Output of a DFT surrogate (not simulated directly).

[ML-HSE06] thulium oxide (Tm2O3) (Ia-3), (111) surface, from the bulk band edges (remark: 4f levels left out): VBM depth below vacuum = 7.0 eV
[ML-r²SCAN] Dy2PtSi3 (dysprosium platinum silicide) (I4/mmm): bulk modulus B0 = 116 GPa
[ML-HSE06] ZnO (F-43m), Ni on Zn's site (remark: further charges may be stable): (0/−) charge transition level above the VBM = 2.8 eV
[ML-HSE06] ScPO3S (P21): high-frequency dielectric constant = 3.5
[ML-r²SCAN] KPb2MgZnV3O12 (Ibca): shear modulus μ = 40 GPa
[ML-r2SCAN+rVV10] Tl2BeF4(001) (Pnma)/CdCN2(01-12) (R-3m) junction (remark: this method failed a lab check): ideal work of separation = 0.5 J/m^2
[an ML model of a dielectric-dependent hybrid + SOC] LaLuO3/Ba0.5Ca0.5HfO3 on BaZr0.5Sn0.5O3(001) (remark: this method failed a lab check): valence band lineup (LaLuO3 measured from Ba0.5Ca0.5HfO3) = 0.8 eV
[ML-r2SCAN+rVV10] Sr2Bi2Se5 (C2/c): shear modulus μ = 21 GPa
[ML-r2SCAN+D3] amorphous Ge0.33S0.28Te0.26Ga0.13 (remark: a learned potential made the glass): energy of formation = -0.2 eV/atom
[ML-HSE06 + SOC] In0.4375Al0.1875Ga0.375P–Al0.75In0.25P heterointerface on GaAs0.0625P0.9375(001) (remark: this method failed a lab check): valence band lineup (In0.4375Al0.1875Ga0.375P measured from In0.25Al0.75P) = 0.4 eV
[ML-r2SCAN on a learned potential's paths] La2BiS2 (lanthanum bismuth sulfide) (I4/mmm), migration of the S vacancy, path: the easiest: migration energy = 1.3 eV
[ML-r²SCAN] amorphous Al2O3–crystalline TiOs interface (remark: a learned potential made the glass): W_sep (unrelaxed) = 3.3 J/m^2
[ML-r²SCAN] Nd2Ag2O2TeSe (P4mm) (remark: 4f levels left out): estimated band gap Eg = 1.5 eV
[ML-r2SCAN+rVV10] RbHoS2 (rubidium holmium sulfide) (R-3m): conduction-band effective mass = 0.5 m₀
[ML-r2SCAN+U] Cs2LiNiO4 (cesium lithium nickel oxide) (Fddd): estimated band gap Eg = 1.3 eV
[ML-r2SCAN+rVV10] SrSeS2 (P-421m), (110) surface: surface energy σ = 0.6 J/m^2